| compound | symmetry | theory | vibrational free energy at 100 K [meV per atom] |
|---|---|---|---|
| Si₉Ag₃Sn₄ | Pm-3m, No. 221 | ML-r2SCAN meta-GGA | 32 |